Machine-learning estimates, not calculations

formula & symmetry & case & theory & result \\
\hline
bixbyite Sc2O3 & - & mobile interstitial C carrying total charge +2 & ML-r2SCAN & migration barrier 1.87 eV \\
Y2O3 & Ia-3 & interstitial Cl diffusion, bixbyite, charge +1 & ML-predicted r2SCAN & migration barrier 1.61 eV \\
diamond & - & H_C bound to a nearest-neighbour C vacancy in the -1 charge state & ML-predicted r2SCAN & kinetic barrier to long-range diffusion 4.07 eV \\
WS2 & - & Li interstitial carrying total charge +1, bulk 2H & estimated r2SCAN & hopping barrier for long-range diffusion 0.65 eV \\
InP & F-43m & interstitial Hf atoms carrying total charge 0, zinc-blende & ML-predicted r2SCAN & hopping barrier for long-range diffusion 1.31 eV \\
In2O3 & Ia-3 & Cl in interstitial configuration with charge +3, bixbyite & ML-predicted HSE06 & diffusion barrier 1.77 eV \\
zinc-blende GaSb & - & interstitial P atoms in the -1 charge state & ML-r2SCAN & activation energy for migration 0.76 eV \\
GeO2 & P42/mnm & Co migration by the interstitial mechanism, rutile, charge +1 & ML-predicted r2SCAN & energy barrier for diffusion (excluding formation) 0.51 eV \\